Estimated by a model fitted to DFT

- P4/mmm FePd(001) on I-42d AgAlSe2(101): ML-estimated r²SCAN+rVV10 (remark: this method failed a lab check: work of separation) work of separation 1.8 J m-2
- tetragonal Ta5Si3 (101) on top of α-Th (110): ML-estimated r²SCAN+rVV10 work of separation 3.44 J m-2
- cubic TiW (111) [bcc (111)] on top of orthorhombic Bi2SiO5 (100): ML-estimated r²SCAN+rVV10 (remark: this method failed a lab check: work of separation) work of separation 4.94 J m-2
- Mo (110)/Ta-ended tungsten carbide-structured TaN (10−12) interface: ML-estimated r²SCAN+rVV10 (remark: this method has passed no lab check, and failed one on pairs that react) work of separation 4.6 J m-2
- α-Ta (100) on top of tetragonal Ti4O5 (101): ML-estimated r²SCAN+rVV10 work of separation 3.66 J m-2
- tetragonal Zr2Ni (211) on top of tetragonal Zr3Te (110): ML-estimated r²SCAN+rVV10 work of separation 3.64 J m-2
- tetragonal TiAlN2 (001) [rock salt (100)] on top of hexagonal Pt2Ge (10-11): ML-estimated r²SCAN+rVV10 work of separation 2.6 J m-2
- α-Ga (001) on top of orthorhombic YSi (010): ML-estimated r²SCAN+rVV10 work of separation 2.06 J m-2
- delafossite PtCoO2 (01-12) on top of tetragonal Cu2ZnGeSe4 (101): ML-estimated r²SCAN+rVV10 (remark: this method failed a lab check: work of separation) work of separation 1.33 J m-2
- cubic Mo3Ga (100) on top of cubic ScAl3 (110): ML-estimated r²SCAN+rVV10 work of separation 3.5 J m-2
- rhombohedral Ni3Se2 (10-11) on top of monoclinic ZrSe3 (001): ML-estimated r²SCAN+rVV10 (remark: this method failed a lab check: work of separation) work of separation 0.38 J m-2
- Fm-3m Co2FeAl(110) on P-3m1 CaCd2Sb2(0001): ML-estimated r²SCAN+rVV10 (remark: this method failed a lab check: work of separation) work of separation 1.73 J m-2
- Fd-3m ScNi2(100) on Fm-3m Au(111): ML-estimated r²SCAN+rVV10 work of separation 3.31 J m-2
- orthorhombic Ag3PS4 (100) on top of tetragonal BaZrN2 (001): ML-estimated r²SCAN+rVV10 work of separation 1.12 J m-2
- Co (0001)/HfSi (111) interface: ML-estimated r²SCAN+rVV10 (remark: this method has passed no lab check, and failed one on pairs that react) work of separation 3.64 J m-2
- I-42d AgAlS2(101) on Pm-3m BaZrO3(100): ML-estimated r²SCAN+rVV10 work of separation 1.38 J m-2